titanium zinc boride (Ti4ZnB) (space group P4/mcc)
functional: ML-r²SCAN
ρ0 × λ: 17.8 ×10⁻¹⁶ Ω m²

SbFeO3 (space group Pm)
functional: ML-r2SCAN+U and HSE06
integrated IR intensity (strongest peak): 845 km/mol

K7As3O13 (space group P-1)
functional: ML-r2SCAN+U
magnetization M: 0.000 μB/atom

Mg14CuNiS8O8 (space group P-1), at 300 K
functional: ML-r²SCAN
lattice thermal conductivity (kL): 4.4 W/mK

barium niobium oxide (BaNb2O6) (space group Pbcn)
functional: ML-r2SCAN shifted to the HSE06 gap
direct absorption coefficient at 589 nm: 0.0 per μm

Sc2CrTeO8 (space group Cmmm)
functional: ML-r²SCAN
ε_ionic: 16.4

Lu3Sc5O12 (space group P1)
functional: ML-HSE
clamped-ion polarisability: 30.1 Å³ per formula unit

SrIn2H16C5N6 (space group C2)
functional: ML-r2SCAN+rVV10 and r2SCAN
highest longitudinal piezoelectric coefficient g: 152 mV m/N